RhO(CuO4) (C2/c) was studied in ML-r2SCAN meta-GGA, where its plasma frequency equals 1.9 eV.
Within ML-r2SCAN meta-GGA, La2Si (Cmcm) is found to have a plasma frequency of 2.4 eV.
Within ML-r2SCAN meta-GGA, Ca2FeMo3O12 (P-3) is found to have an energy of formation of -2.4 eV per atom.
the Ta2PtS6 homobilayer was studied in ML-r²SCAN+rVV10 (remark: this method failed a lab check), where its work of separation equals 0.34 J/m².
Within ML-r²SCAN+rVV10 with HSE06 band edges, the ZrC(100)/1L-Bi2Se3 junction (remark: this method failed a lab check) is found to have an electron barrier of -0.8 eV.
ZrNbF6 (Fm-3m) was studied in ML-r²SCAN+U and HSE06, where its static permittivity equals 5.3.
Zr15GeO32 (I-42m) was studied in ML-r2SCAN meta-GGA, where its mean electron mass equals 2.2 electron masses.
Within ML-r2SCAN meta-GGA, crystalline W3NiC4 on amorphous SiO2 (remark: a learned potential made the glass) is found to have a unrelaxed work of separation of 0.5 J/m².